Within ML-r2SCAN with hybrid band edges, amorphous BTmO3 on GaSb (remark: a learned potential made the glass; this method failed a lab check; 4f levels left out) is found to have a barrier height for electrons going from the semiconductor to the insulator of 3.05 eV. Zr0.7Bi0.3O1.85/1L-MoS2 was studied in ML-r2SCAN with hybrid band edges (remark: a learned potential made the glass; this method failed a lab check), where its barrier height for electrons going from the semiconductor to the insulator equals 1.64 eV. Ti0.6Pr0.4O1.8/1L-WS2 was studied in ML-r2SCAN with hybrid band edges (remark: a learned potential made the glass; this method failed a lab check; 4f levels left out), where its barrier height for electrons going from the semiconductor to the insulator equals 1.69 eV. Within ML-r2SCAN with hybrid band edges, Sc0.8Si0.2O1.16N0.29/1L-WSe2 (remark: a learned potential made the glass; this method failed a lab check) is found to have a barrier height for electrons going from the semiconductor to the insulator of 1.86 eV.